Calculated results with some random noise added

According to approximate HSE06, the Ge_Si-F_i pair in alpha-quartz SiO2 (P3221) (remark: Ge_Si–F_i can rearrange into a lower defect; F_i can rearrange into a lower defect) has a binding energy (positive if they attract) (Ge_Si(0) + F_i(0) → Ge_Si–F_i(0)) of 0.29 eV.

At the approximate HSE06 level, the Al_Hf substitutional defect paired with a single Y atom replacing Zr at nearest-neighbour distance in Hf0.5Zr0.5O2 in hafnia's polar orthorhombic form, with Hf and Zr in alternate (001) planes (remark: the host may rearrange around Al_Hf–Y_Zr(0)) shows an energy lowering upon pairing, Al_Hf(0) + Y_Zr(0) → Al_Hf–Y_Zr(0) of 1.46 eV.

According to approximate HSE06, the In-on-Hf substitution paired with Sr on the Hf sublattice at nearest-neighbour distance in monoclinic HfO2 (remark: the host may rearrange around In_Hf–Sr_Hf(+2); the host may rearrange around Sr_Hf(+2)) has a binding energy (positive if they attract) (In_Hf(0) + Sr_Hf(+2) → In_Hf–Sr_Hf(+2)) of 0.29 eV.

According to approximate HSE06, a nearest-neighbor pair of a Te atom occupying an As site and Ga replacing an As atom in zinc-blende GaAs (F-43m) has a binding energy (positive if they attract) (Ga_As(-2) + Te_As(+1) → Ga_As–Te_As(-1)) of 0.67 eV.

At the approximate HSE06 level, the Si vacancy and O occupying one N site on neighbouring sites in sinoite (Si2N2O) (remark: O_N–v_Si can rearrange into a lower defect; v_Si can rearrange into a lower defect) shows an association energy for O_N(+1) + v_Si(-1) → O_N–v_Si(0) of 3.37 eV.

At the approximate HSE06 level, Ti on Hf's site next to a vacancy of Si in hafnon, HfSiO4 (remark: Ti_Hf–v_Si(-4) may not be converged; Ti_Hf–v_Si can rearrange into a lower defect; v_Si(-4) may not be converged; v_Si can rearrange into a lower defect) shows a fixed-charge binding energy (q = -4) of 1.22 eV.

According to approximate HSE06, a complex of carbon on the aluminum site and a hydrogen interstitial in alpha-Al2O3 (R-3c) (remark: C_Al–H_i(+2) may not be converged) has a complex binding energy, C_Al(+1) + H_i(+1) → C_Al–H_i(+2) of 1.28 eV.

According to approximate HSE06, a vacancy on the S site next to a missing S atom in zinc-blende ZnS has a complex binding energy for total charge +4 of -1.86 eV.